Calculated results with some random noise added

crystal  system  functional  remark  pairing energy for neutral defects (positive means attraction) [eV]
monoclinic HfO<sub>2</sub>  nearest-neighbor Ti<sub>Hf</sub>–V<sub>Hf</sub> pair  approximate hybrid DFT (HSE06)  the host may rearrange around Ti_Hf–v_Hf(0); Ti_Hf–v_Hf can rearrange into a lower defect; the host may rearrange around v_Hf(0)  0.51